# Machine-learning estimates for materials that may not exist

Calculations on orthorhombic Sr3Nb6Si4O26 (space group Pmna) with ML-r²SCAN + spin-orbit coupling yield a r2SCAN Eg w/ SOC of 3.19 eV.